# Estimates from a network trained on simulations for materials that may not exist (not simulated directly)

ZnP4 (space group P41212), Si on P's site, in the growth that favours it most; ML-r2SCAN with HSE06 band edges (remark: further charges may be stable); defect formation energy with EF halfway between the VBM and CBM: 0.7 eV
Na2PSeS2 (space group C2/m, monoclinic), Va_S, in the growth that favours it most; ML-r2SCAN with HSE06 band edges (remark: further charges may be stable); defect formation energy with EF halfway between the VBM and CBM: 0.7 eV